Neural-network predictions for possibly hypothetical materials:

Na3CaFe2(PO4)3 (P-1) | ML-r²SCAN+U | formation energy per atom: -2.50 eV atom⁻¹
a-Ta16Sn7Te77 | ML-r²SCAN+rVV10 (remark: a learned potential made the glass) | mass density ρ_m: 6.29 g/cm3
BaZr(PZn4)2 (C2/m, no. 12), barium vacancy hopping, ion charge: 2, path: the easiest | ML-r²SCAN on a learned potential's paths | diffusion energy barrier: 1.64 eV
In0.3125Ga0.6875As0.375Sb0.625/GaSb heterojunction on InAs0.875Sb0.125(110) | ML-HSE06 with spin–orbit coupling (remark: this method failed a lab check) | band offset VBM(In0.3125Ga0.6875As0.375Sb0.625) − VBM(GaSb): -0.14 eV